Hf2FePdBi2 in I-42d, no. 122 by ML-r2SCAN shifted to the HSE06 gap → birefringence Δn at long wavelengths 0.033
SrLaMnAlO6 in P63/mmc by ML-r2SCAN+rVV10 shifted to the HSE06 gap → birefringence Δn at long wavelengths 0.042
C16H11Cl3O2 in P-1, no. 2 by ML-r2SCAN+rVV10 shifted to the HSE06 gap → birefringence Δn at long wavelengths 0.39
PbBiRbBr6 in P-31c, no. 163 by ML-r2SCAN shifted to the HSE06 gap with spin–orbit coupling → birefringence Δn at long wavelengths 0.0249
Ba4Fe3O7(BO3) in Amm2, no. 38 by ML-r2SCAN+U shifted to the HSE06 gap → birefringence Δn at long wavelengths 0.035
Cs2K2InBi2 in R-3m, no. 166 by ML-r2SCAN shifted to the HSE06 gap with spin–orbit coupling → birefringence Δn at long wavelengths 0.59
NaFr2MoCl6 in R-3, no. 148 by ML-r2SCAN+rVV10 shifted to the HSE06 gap → birefringence Δn at long wavelengths 0.0067
HfTiTe8O24 in Cm by ML-r2SCAN shifted to the HSE06 gap → birefringence Δn at long wavelengths 0.112
CsHMoO4 in P21/m, no. 11 by ML-r2SCAN shifted to the HSE06 gap → birefringence Δn at long wavelengths 0.043
Ga2Se5 in C2/c by ML-r2SCAN+rVV10 shifted to the HSE06 gap → birefringence Δn at long wavelengths 0.64
Mg(BF4)I in C2/m by ML-r2SCAN shifted to the HSE06 gap with spin–orbit coupling → birefringence Δn at long wavelengths 0.137
SrHo2S4 in Pnma, no. 62 by ML-r2SCAN shifted to the HSE06 gap → birefringence Δn at long wavelengths 0.048
BaZnH4 in Pnma, no. 62 by ML-r2SCAN shifted to the HSE06 gap → birefringence Δn at long wavelengths 0.0213
Sc2SeS2 in Immm, no. 71 by ML-r2SCAN+rVV10 shifted to the HSE06 gap → birefringence Δn at long wavelengths 0.184
RhV(BO3)2 in P-1, no. 2 by ML-r2SCAN+U shifted to the HSE06 gap → birefringence Δn at long wavelengths 0.153
RbAgGdCl5 in C2/c, no. 15 by ML-r2SCAN+rVV10 shifted to the HSE06 gap → birefringence Δn at long wavelengths 0.030
NaHBrCl in Cm, no. 8 by ML-r2SCAN+rVV10 shifted to the HSE06 gap → birefringence Δn at long wavelengths 0.172
CdSbS2I in C2/m by ML-r2SCAN+rVV10 shifted to the HSE06 gap → birefringence Δn at long wavelengths 0.36
Sr2MgUO6 in P21/c, no. 14 by ML-r2SCAN shifted to the HSE06 gap → birefringence Δn at long wavelengths 0.0109
Ca2ScHO3 in P4/nmm, no. 129 by ML-r2SCAN shifted to the HSE06 gap → birefringence Δn at long wavelengths 0.0236
BaInAsO in P63mc, no. 186 by ML-r2SCAN shifted to the HSE06 gap → birefringence Δn at long wavelengths 0.50
ordered Ba1.75Sr0.25HfPbO6 in P-1, no. 2 by ML-r2SCAN shifted to the HSE06 gap with spin–orbit coupling → birefringence Δn at long wavelengths 0.0058
NaNpO(VO4) in C2/c, no. 15 by ML-r2SCAN shifted to the HSE06 gap → birefringence Δn at long wavelengths 0.189
Sr3Co2O5Br2 in I4/mmm, no. 139 by ML-r2SCAN+U+rVV10 shifted to the HSE06 gap → birefringence Δn at long wavelengths 0.139
Cs4S3 in P21/c, no. 14 by ML-r2SCAN+rVV10 shifted to the HSE06 gap → birefringence Δn at long wavelengths 0.059
SrSi6H7F in Pnn2, no. 34 by ML-r2SCAN shifted to the HSE06 gap → birefringence Δn at long wavelengths 0.095
Ba3Bi(LaO3)3 in R-3, no. 148 by ML-r2SCAN shifted to the HSE06 gap with spin–orbit coupling → birefringence Δn at long wavelengths 0.032
Sr4Ti3Nb2O15 in Cm, no. 8 by ML-r2SCAN shifted to the HSE06 gap → birefringence Δn at long wavelengths 0.0201
MgB2Se3S in P1, no. 1 by ML-r2SCAN shifted to the HSE06 gap → birefringence Δn at long wavelengths 0.067
Cs2Ag2GeS4 in C2, no. 5 by ML-r2SCAN shifted to the HSE06 gap → birefringence Δn at long wavelengths 0.086
Sr2Cu(OH)4Br2 in P4mm, no. 99 by ML-r2SCAN+rVV10 shifted to the HSE06 gap → birefringence Δn at long wavelengths 0.036
Ca3NiSi2O8 in C2/c, no. 15 by ML-r2SCAN shifted to the HSE06 gap → birefringence Δn at long wavelengths 0.0238